Surrogate-model predictions

compound	functional	remark	result
Ag(111) on Si-ended RuSi(111) (caesium chloride structure)	estimated r2SCAN+rVV10	this method has passed no lab check, and failed one on pairs that react	reversible work per unit area to separate the interface into two free surfaces 2.3 J/m^2
orthorhombic Mo₂C(111)/rhombohedral BaSnF₆(11-20) junction	estimated r2SCAN+rVV10	this method failed a lab check: work of separation	work per unit area to separate the interface into two free surfaces 0.8 J/m^2
RuAl(110)/HfC(110)	estimated r2SCAN+rVV10	this method has passed no lab check, and failed one on pairs that react	reversible work per unit area to separate the interface into two free surfaces 4.4 J/m^2
hexagonal Hf₅Si₃(0001)/body-centered tetragonal In(101) junction	estimated r2SCAN+rVV10	-	work per unit area to separate the interface into two free surfaces 2.5 J/m^2
tetragonal Sn(110)/cubic PbS(110) junction	estimated r2SCAN+rVV10	this method failed a lab check: work of separation	work per unit area to separate the interface into two free surfaces 0.8 J/m^2
F-43m AlP(111)A on Pmn21 Cu2MgSiSe4(010)	estimated r2SCAN+rVV10	-	work per unit area to separate the interface into two free surfaces 0.8 J/m^2
P4/nmm TaMoN(001) on Pnma Ca2Si(100)	estimated r2SCAN+rVV10	this method failed a lab check: work of separation	work per unit area to separate the interface into two free surfaces 0.9 J/m^2
P-3m1 CaCd2As2(0001) on P-3m1 AgScSe2(10-10)	estimated r2SCAN+rVV10	-	work per unit area to separate the interface into two free surfaces 0.5 J/m^2
tetragonal Zr₅Te₄(100)/cubic GaSb(110) junction	estimated r2SCAN+rVV10	this method failed a lab check: work of separation	work per unit area to separate the interface into two free surfaces 0.6 J/m^2
Pnnm CuSe2(010) on Cmcm Ta3N5(001)	estimated r2SCAN+rVV10	this method failed a lab check: work of separation	work per unit area to separate the interface into two free surfaces 0.9 J/m^2
cubic KMgF₃(100)/tetragonal Si₃Ge(110) [diamond structure (100)] junction	estimated r2SCAN+rVV10	-	work per unit area to separate the interface into two free surfaces 0.5 J/m^2
Pb(001)/tetragonal zirconia-type ZrO₂(101)	estimated r2SCAN+rVV10	this method failed a lab check: a work of adhesion's change between two substrates	reversible work per unit area to separate the interface into two free surfaces 0.4 J/m^2
tetragonal W₅Si₃(110)/rhombohedral ScAlCO(01-12) junction	estimated r2SCAN+rVV10	this method failed a lab check: work of separation	work per unit area to separate the interface into two free surfaces 1.9 J/m^2
cubic Ni₃Ge(100)/tetragonal Cr₅B₃(001) junction	estimated r2SCAN+rVV10	-	work per unit area to separate the interface into two free surfaces 6.3 J/m^2
Pbca HfO2(011) on R-3 La4Ti3O12(0001)	estimated r2SCAN+rVV10	-	work per unit area to separate the interface into two free surfaces 1.7 J/m^2
orthorhombic FeAl₆(001)/tetragonal CrO₂(110) junction	estimated r2SCAN+rVV10	-	work per unit area to separate the interface into two free surfaces 3 J/m^2
cubic TiW(111) [bcc (111)]/cubic CoGa(110) junction	estimated r2SCAN+rVV10	-	work per unit area to separate the interface into two free surfaces 3.8 J/m^2
trigonal Ti₃O(10-10)/α-CdP₂(010) junction	estimated r2SCAN+rVV10	this method failed a lab check: work of separation	work per unit area to separate the interface into two free surfaces 2.7 J/m^2
Im-3m Mo(110) on R-3m RbNdSe2(0001)	estimated r2SCAN+rVV10	this method failed a lab check: work of separation	work per unit area to separate the interface into two free surfaces 0.4 J/m^2
fcc Au(110)/orthorhombic YGe(010) junction	estimated r2SCAN+rVV10	-	work per unit area to separate the interface into two free surfaces 2.8 J/m^2
P63/mmc Cr2AlC(0001) on R-3 ZnPtF6(01-12)	estimated r2SCAN+rVV10	this method failed a lab check: work of separation	work per unit area to separate the interface into two free surfaces 3.6 J/m^2
β′-TaRu(110)/cementite-type Cr₃C(010) junction	estimated r2SCAN+rVV10	-	work per unit area to separate the interface into two free surfaces 5.7 J/m^2
hexagonal Mg(10-11)/hexagonal VP(10-10) junction	estimated r2SCAN+rVV10	-	work per unit area to separate the interface into two free surfaces 2 J/m^2
hcp Os(10-11)/cubic ScPd₃(100) junction	estimated r2SCAN+rVV10	-	work per unit area to separate the interface into two free surfaces 4.5 J/m^2
orthorhombic La₂TiO₅(001)/rhombohedral RbSmO₂(10-14) junction	estimated r2SCAN+rVV10	-	work per unit area to separate the interface into two free surfaces 1.3 J/m^2
Pb(111)/SnO₂(101)	estimated r2SCAN+rVV10	this method failed a lab check: a work of adhesion's change between two substrates	reversible work per unit area to separate the interface into two free surfaces 1 J/m^2
cubic TbHg(111)/trigonal Ti₃O(10-10) junction	estimated r2SCAN+rVV10	-	work per unit area to separate the interface into two free surfaces 3 J/m^2
MAX-phase V₂GaC(0001)/tetragonal Y₂BiO₂(001) junction	estimated r2SCAN+rVV10	-	work per unit area to separate the interface into two free surfaces 3 J/m^2
Ru(0001)/TiSi(001)	estimated r2SCAN+rVV10	this method has passed no lab check, and failed one on pairs that react	reversible work per unit area to separate the interface into two free surfaces 4.6 J/m^2
hexagonal LaCu₂(0001)/hexagonal BaAg₅(0001) junction	estimated r2SCAN+rVV10	-	work per unit area to separate the interface into two free surfaces 2.1 J/m^2
P63/mmc Ti2AlC(0001) on P6/mmm YCu5(11-21)	estimated r2SCAN+rVV10	-	work per unit area to separate the interface into two free surfaces 3.6 J/m^2
orthorhombic Ru₂Si(001)/TiSi₂(021) (Cmcm) junction	estimated r2SCAN+rVV10	-	work per unit area to separate the interface into two free surfaces 4.2 J/m^2